| Formula | Symmetry | Functional | Formation energy [eV per atom] |
|---|---|---|---|
| Ca5Sc2Ni3O15 | R-3 | ML-r²SCAN+U | -2.35 |